ML-r2SCAN+rVV10 with HSE06 band edges gives Co on Bi's site in Sm3Au3Bi4 (space group I-43d) (remark: further charges may be stable; 4f levels left out) a transition level ε(+1/0) measured from the VBM of 0.10 eV.
ML-r2SCAN with HSE06 band edges gives Mg on Er's site in ErWO4Cl (space group C2/m) (remark: further charges may be stable; 4f levels left out) a transition level ε(+1/0) measured from the VBM of 0.49 eV.
ML-PBE0 predicts that a vacant mercury site in mercury oxide (space group P63mc) (remark: further charges may be stable) has a transition level ε(+1/0) measured from the VBM of 0.35 eV.
ML-HSE06 gives hydrogen at an interstitial site in zinc metavanadate (space group Pbcn) (remark: further charges may be stable) a transition level ε(+1/0) measured from the VBM of 2.33 eV.
ML-r2SCAN with HSE06 band edges predicts that Co on Ga's site in SrGaAlS4 (space group P4/nbm) (remark: further charges may be stable) has a transition level ε(+1/0) measured from the VBM of 0.45 eV.
ML-r2SCAN+rVV10 with HSE06 band edges gives a magnesium dopant on a sodium site in sodium scandium oxide (NaScO2) (space group R-3m) (remark: further charges may be stable) a transition level ε(+1/0) measured from the VBM of 5.32 eV.
ML-HSE06 gives S on Bi's site in CaMg2Bi2 (space group P-3m1) (remark: further charges may be stable) a transition level ε(+1/0) measured from the VBM of 0.98 eV.
ML-HSE06 gives a fluorine dopant on an oxygen site in orthorhombic inverse perovskite Ca3GeO (space group Pnma) (remark: further charges may be stable) a transition level ε(+1/0) measured from the VBM of 0.62 eV.
ML-DD-RSH-CAM predicts that S on Cd's site in CdS (space group R3m) (remark: further charges may be stable) has a transition level ε(+1/0) measured from the VBM of 1.20 eV.
ML-r2SCAN with HSE06 band edges gives a vacant germanium site in BaGa2Ge2O8 (space group P21/c) (remark: further charges may be stable) a transition level ε(+1/0) measured from the VBM of 2.10 eV.
ML-r2SCAN with HSE06 band edges predicts that a vacant vanadium site in calcium metavanadate (space group C2/m) (remark: further charges may be stable) has a transition level ε(+1/0) measured from the VBM of 1.52 eV.
ML-r2SCAN with HSE06 band edges predicts that a nitrogen dopant on an oxygen site in potassium sodium iron oxide (K2NaFeO3) (space group P-1) (remark: further charges may be stable) has a transition level ε(+1/0) measured from the VBM of 0.72 eV.
ML-HSE06 gives an iodine dopant on a tellurium site in cesium silver telluride (CsAg5Te3) (space group P42/mnm) (remark: further charges may be stable) a transition level ε(+1/0) measured from the VBM of 0.49 eV.
ML-HSE06 gives an oxygen-on-germanium antisite defect in Mg3GeO (space group Pm-3m) (remark: further charges may be stable) a transition level ε(+1/0) measured from the VBM of 0.43 eV.
ML-HSE06 gives a gold-on-germanium antisite defect in Au2GeO5 (space group Cm) (remark: further charges may be stable) a transition level ε(+1/0) measured from the VBM of 0.54 eV.
ML-HSE06 gives interstitial Na in Na3(CO3)F (space group R-3c) (remark: further charges may be stable) a transition level ε(+1/0) measured from the VBM of 5.61 eV.